Estimates for ideal, clean interfaces

formula; functional; remark; separation work [J/m2]
Fm-3m ErSb(100) on Pm-3m Ni3Ge(111); ML-estimated r²SCAN+rVV10; -; 2.11
Cu2CdSnS4(001) with a Mo(110) overlayer; ML-estimated r²SCAN+rVV10; this method failed a lab check: work of separation; 2.6